Surrogate-model predictions for possibly hypothetical materials

Calculations on Pt(111) on TaN-ended Ta2N(11−21) (ε-Fe2N structure) with ML-r2SCAN+rVV10 (remark: this method failed a lab check) yield an ideal work of separation of 5.05 J/m2.
Calculations on a N-for-O substitution (N_O) in O4Rb2W (#12) (in the growth that favours it most) with ML-r2SCAN with HSE06 band edges (remark: further charges may be stable) yield a midgap formation energy of 2.26 eV.
With an ML model of the study of a defect (r2SCAN+rVV10, against HSE06's band edges), we obtain for an In-for-Mo substitution (In_Mo) in Mo6S6Se2Th (#2) (remark: further charges may be stable) a defect formation enthalpy at mid-gap EF under the growth conditions most favourable to the defect of 2.36 eV.
Calculations on Mo(110)/single-layer phosphorene with ML-r2SCAN+rVV10 with HSE06 band edges (remark: this method failed a lab check) yield a Schottky barrier Φn of 0.61 eV.
Calculations on amorphous SiO2/HfO2 with a mixed-oxide dipole layer (75% Ag, 25% In) with ML-r²SCAN (remark: a learned potential made the glass; this method failed a lab check; the HfO2 is largely crystalline) yield a ΔVt of -0.812 V.
Calculations on the cobalt–hafnium anti-site defect pair in CoHf (#221) (charge: 0) with ML-r²SCAN yield an antisite pair formation energy (nearby sites) of 3.56 eV.
With ML-r2SCAN+D4, we obtain for SbSe2 (#166) an estimated band gap of 0.00 eV.
Calculations on Ti4P3 on an AlSb(001) substrate with ML-r2SCAN with HSE06 band edges (remark: this method failed a lab check) yield a Schottky barrier Φn of 1.02 eV.
Calculations on Ba3O6RhSc (#167) with ML-r²SCAN yield a low-frequency dielectric constant of 14.9.
With ML-r2SCAN with HSE06's shift, we obtain for amorphous La43Hf29Ta28 oxide (remark: a learned potential made the glass; this method failed a lab check) an estimated optical gap E_opt from Tauc extrapolation of 5.14 eV.
With an ML model of the study of adsorption in HSE06+D4 (starting from r2SCAN's structures), we obtain for the (112) surface plane of Al8IrY2 (#123) a H adsorption energy (HSE06+D4) of -0.81 eV.
With ML-r²SCAN, we obtain for a neutral Ga vacancy in Ga5As3Se3 (Cm) (Ga-rich) an E_f of 3.00 eV.